compound  space group  case  method  remark  result
PtPb₄ on a CdTe(001) substrate  -  -  ML-r²SCAN with HSE06 band edges  this method failed a lab check  Schottky barrier Φn 0.34 eV
C16H16O5  P21  -  ML-PBEsol+U  -  electronic part of the relative permittivity (εel) 2.83
Rb₃MnOF₅  I4mm  -  ML-r²SCAN+U  -  conduction-band effective mass 6.0 mₑ
titanium containing dissolved bismuth at 700 kelvin  -  -  ML-DFT (r2SCAN)  -  free energy of solute segregation to grain boundaries -0.38 eV
tetragonal TiH₂(101)/tetragonal Ga₂AsP(001) [zincblende (100)] stack  -  -  ML-r²SCAN+rVV10 with HSE06 band edges  this method failed a lab check  Schottky barrier Φn 1.09 eV
Sn in Pd at 450 K  -  -  ML-DFT (r2SCAN)  -  free energy of solute segregation to grain boundaries -0.27 eV
Fe₃Al  Fm3̄m  -  ML-r²SCAN, quasi-harmonic to first order  -  mean linear thermal expansion coefficient at room temperature from r2SCAN 13.0 ppm/K
BaMgSn3  I-4m2  -  ML-DFT (r2SCAN)  -  shear modulus G 11.6 GPa
H24C29N5  P-1  -  ML-DFT (r2SCAN)  -  average lattice thermal conductivity κL at room temperature without isotope scattering (Boltzmann transport equation, r2SCAN) 2.53 W m-1 K-1
Mg₃P₂O₈  Cmce  point defect Li_{Mg}  an ML model of the study of a defect (r²SCAN, against HSE06's band edges)  further charges may be stable  formation energy of the defect with the Fermi level at mid-gap, under growth conditions that favour it -0.58 eV
a-Ge₀.₄Se₀.₃₉Te₀.₂₁  -  -  ML-DFT (r2SCAN)  a learned potential made the glass  ε(0) 16.5
PdSn₅Si₄  I4/mmm  -  ML-DFT (r2SCAN)  -  plasma frequency ωp 6.01 eV